| compound | functional | remark | hole barrier from the first layer into the second [eV] |
|---|---|---|---|
| In0.5625Ga0.4375As/Al0.9375Ga0.0625As0.75Sb0.25 on GaAs(001) | ML-HSE06 with spin–orbit coupling | this method failed a lab check | 0.2 |